Surrogate-model predictions

Q: What does ML-predicted r²SCAN+rVV10 give for Cmcm YSi(111)/R-3m SrZrN2(10-14) (remark: this method failed a lab check: work of separation)?
A: The work of separation is 1.14 J m⁻².

Q: What does ML-predicted r²SCAN+rVV10 give for Pnma NiSi(111)/Pm-3m HoHg(110)?
A: The work of separation is 3.06 J m⁻².

Task: estimate the ML-predicted r²SCAN+rVV10 result for R-3m Bi4Se3(0001) on P63/mmc Nb2AlC(0001).
Answer: work of separation 2.96 J m⁻²

Task: estimate the ML-predicted r²SCAN+rVV10 result for Fm-3m Ir2P(111)/C2/c GdNbO4(110) (remark: this method failed a lab check: work of separation).
Answer: work of separation 1.09 J m⁻²

Q: What does ML-predicted r²SCAN+rVV10 give for C2/m TiO(001)/Pnma Ni2Si(100)?
A: The work of separation is 2.73 J m⁻².

Task: estimate the ML-predicted r²SCAN+rVV10 result for C2/m Pt3Si(11-1)/I4/m Ti5Te4(100).
Answer: work of separation 1.84 J m⁻²

Task: estimate the ML-predicted r²SCAN+rVV10 result for Fm-3m NbN(100)/C2/m Nb6C5(021).
Answer: work of separation 2.2 J m⁻²

Q: What does ML-predicted r²SCAN+rVV10 give for Cmcm HfTe5(010)/P6/mmm TiB2(0001)?
A: The work of separation is 2.44 J m⁻².